Estimated by a model fitted to DFT

With ML-DFT-HSE06, we obtain for the B_Hf–F_i center in monoclinic HfO2 a binding energy (energy released on pairing) for B_Hf^2- + F_i^- → (B_Hf–F_i)^3- of 0.15 eV.